Surrogate-model predictions

Crystal	Case	Functional	Binding energy for Ca$_{Sn}$[−2] + Si$_{O}$[+4] -> (Ca$_{Sn}$–Si$_{O}$)[+2] (energy cost of separating the pair) [eV]
rutile tin dioxide	Si–Ca complex (SiO–CaSn)	estimated HSE06	4.39